Approximate values: calculated results with some random noise added.

The Ec(InAs) - Ec(Al0.3125Ga0.6875Sb) that approximate HSE06+SOC assigns to Al0.3125Ga0.6875Sb/InAs, (001) orientation, at the in-plane lattice constant of GaSb is -1.29 eV.
Checked the approximate HSE06+SOC Ec(MgS0.8125Se0.1875) - Ec(Cd0.5625Mg0.4375S) for Cd0.5625Mg0.4375S/MgS0.8125Se0.1875, (001) orientation, at the in-plane lattice constant of Hg0.0625Zn0.9375Se and got 1.02 eV.
The Ec(InAs0.4375P0.5625) - Ec(In0.9375Al0.0625As0.5625P0.4375) for In0.9375Al0.0625As0.5625P0.4375/InAs0.4375P0.5625, (001) orientation, at the in-plane lattice constant of InP, according to approximate HSE06+SOC, is about 0.07 eV.
The approximate HSE06+SOC Ec(Si0.28125Ge0.71875) - Ec(Si0.75Ge0.25) for Si0.75Ge0.25/Si0.28125Ge0.71875 on Si0.75Ge0.25(001) is about 0.10 eV.
The approximate HSE06+SOC result for the Ec(GaAs0.625P0.375) - Ec(In0.4375Al0.5625P) of In0.4375Al0.5625P/GaAs0.625P0.375, (001) orientation, at the in-plane lattice constant of GaAs is about 0.20 eV.
